Estimates for ideal, clean interfaces

* hexagonal Ru (101̄0) deposited on cubic Po (100): surrogate r2SCAN+rVV10 work of separation 2.57 J/m²
* cubic Ir₂P (100) deposited on cubic RuAl (110): surrogate r2SCAN+rVV10 work of separation 5.04 J/m²
* orthorhombic W₂C (010) deposited on cubic VRh₃ (111): surrogate r2SCAN+rVV10 work of separation 5.22 J/m²
* P-6m2 WN(10-10) on C2/c Ta2O5(100): surrogate r2SCAN+rVV10 (remark: this method failed a lab check: work of separation) work of separation 1.02 J/m²
* cubic Cu₃Au (110) deposited on cubic Sr₃SnO (100): surrogate r2SCAN+rVV10 work of separation 2.09 J/m²
* R-3m NaYS2(0001) on P-3m1 Li2CeP2(0001): surrogate r2SCAN+rVV10 work of separation 0.78 J/m²
* F-43m AlAs(110) on Pnma Ca3SiO(100): surrogate r2SCAN+rVV10 work of separation 1.28 J/m²
* cubic NiAl (110) deposited on cubic AlP (110): surrogate r2SCAN+rVV10 (remark: this method failed a lab check: work of separation) work of separation 1.53 J/m²
* Immm LiC(101) on R-3m YOF(01-12): surrogate r2SCAN+rVV10 work of separation 0.66 J/m²
* I4/mmm Mn2Au(103) on C2/m CuAl(11-2): surrogate r2SCAN+rVV10 work of separation 2.54 J/m²
* hexagonal Cr₂AlC (0001) deposited on hexagonal BN (0001): surrogate r2SCAN+rVV10 (remark: this method failed a lab check: work of separation) work of separation 0.98 J/m²
* tetragonal RuO₂ (110) deposited on tetragonal CsN₃ (100): surrogate r2SCAN+rVV10 (remark: this method failed a lab check: work of separation) work of separation 0.81 J/m²
* Ce(001) on Sr-ended SrHfO3(010) (orthorhombic perovskite structure): surrogate r2SCAN+rVV10 (remark: this method failed a lab check: a work of adhesion's change between two substrates) work of separation 1.28 J/m²
* orthorhombic SrCO₃ (100) deposited on orthorhombic CdP₂ (100): surrogate r2SCAN+rVV10 work of separation 0.47 J/m²
* cubic RuAl (110) deposited on tetragonal CoGa₃ (111): surrogate r2SCAN+rVV10 work of separation 3.2 J/m²
* cubic YP (100) deposited on cubic VIr₃ (100): surrogate r2SCAN+rVV10 work of separation 3.22 J/m²
* Sc (0001) on a Pd-terminated PdCoO₂ (0001) substrate: surrogate r2SCAN+rVV10 (remark: this method has passed no lab check, and failed one on pairs that react) work of separation 5.83 J/m²
* tetragonal In (101) deposited on orthorhombic HfSi₂ (001): surrogate r2SCAN+rVV10 work of separation 1.43 J/m²
* hexagonal Pd₂Si (0001) deposited on cubic LaSn₃ (100): surrogate r2SCAN+rVV10 work of separation 2.26 J/m²
* hexagonal Ti₃Al (0001) deposited on orthorhombic BaPdS₂ (110): surrogate r2SCAN+rVV10 (remark: this method failed a lab check: work of separation) work of separation 2.14 J/m²
* P63/mmc Cd(0001) on Fm-3m BaF2(111): surrogate r2SCAN+rVV10 (remark: this method failed a lab check: work of separation) work of separation 0.35 J/m²
* P-6m2 ZrTe(10-11) on Cmcm Ta3N5(001): surrogate r2SCAN+rVV10 (remark: this method failed a lab check: work of separation) work of separation 2.99 J/m²
* cubic CdTe (100) deposited on rhombohedral AlF₃ (101̄4): surrogate r2SCAN+rVV10 work of separation 0.45 J/m²
* cubic CaF₂ (111) deposited on orthorhombic SrZnO₂ (001): surrogate r2SCAN+rVV10 work of separation 1.38 J/m²